These calculated values have been blurred a little, so none is exact.

Approximate HSE06 puts the metastable ε(2+/+) − Ev for N on C's site next to interstitial F in 4H-SiC (P63mc) at about 1.34 eV.
For In0.1875Ga0.8125As0.5P0.5/Ga0.9375Al0.0625As, coherently strained to (001)-oriented GaAs, we find the approximate HSE06 + SOC ΔEc (Al0.0625Ga0.9375As relative to In0.1875Ga0.8125As0.5P0.5) to be about -0.10 eV.
Approximate dielectric-dependent hybrid + SOC ΔEv (Ba0.5Pb0.5HfO3 relative to LaScO3) for Ba0.5Pb0.5HfO3/LaScO3 on Ba0.5Pb0.5HfO3(001): about 0.23 eV.
Our approximate r2SCAN estimate of the Em in the (0 1 0) plane (upper bound) for Sn diffusing interstitially in orthorhombic HfO2 (Pca2_1, polar orthorhombic, charge state 0) is 1.8 eV.
In the case of the Mg–vacancy pair moving on the Ir sublattice in cubic Ir (Fm-3m, fcc), the diffusion activation energy from approximate r2SCAN is 3.81 eV.
Method: approximate HSE06; property: pairing energy for neutral pair from neutral constituents (positive means attraction); structure: O at an interstitial site neighboring B on the Si site in 4H-SiC (remark: B_Si–O_i can rearrange into a lower defect); value: about 1.8 eV.
